ML estimates for possibly hypothetical materials (not simulated directly).

| compound | symmetry | theory | bandgap pressure coefficient α_P [meV/GPa] |
|---|---|---|---|
| barium magnesium tungsten nitride BaMg2WN4 | I-42m, tetragonal | ML-r2SCAN | 16 |
| ordered Ba0.8Ca0.2ZrO3 | P4/m, tetragonal | ML-r2SCAN | 15 |
| magnesium indium cobalt sulfide Mg2InCo3S8 | R-3m, rhombohedral | ML-r2SCAN | -2 |
| barium calcium copper arsenide BaCa4Cu2As4 | P4/ncc, tetragonal | ML-r2SCAN | -15 |
| ordered Mg0.5Cd0.5S | P3m1, trigonal | ML-r2SCAN+rVV10 | 47 |
| CsNaS | P4/nmm | ML-r2SCAN+rVV10 | 122 |
| NaMg2Si3O8(OH) | P-1, triclinic | ML-r2SCAN | 57 |
| Ta3Cr3In2As2O20 | Pbcn | ML-r2SCAN+U | 3 |
| lanthanum palladium oxide La4PdO7 | C2/m, monoclinic | ML-r2SCAN | 9 |
| BaCrO3 | R-3 | ML-r2SCAN | -5 |
| Bi4Br3F9 | R3, rhombohedral | ML-r2SCAN | 27 |
| CuGa7Si8O28 | C2/c, monoclinic | ML-r2SCAN | 20 |